# Neural-network predictions for possibly hypothetical materials

Bi4FeS7 (C2/m) was studied in ML-r2SCAN+rVV10 (remark: without LO-TO splitting), where its highest zone-center phonon equals 302 cm-1.

Within ML-DFT (r2SCAN), Sr2YZn4Si4 (Immm) is found to have a plasma energy in r2SCAN of 3.3 eV.